Machine-learning estimates, not calculations

MgSiAs2(100)/ilmenite-type CaSnO3(01-12) interface
functional: ML-r2SCAN+rVV10
work of separation: 1.69 J/m²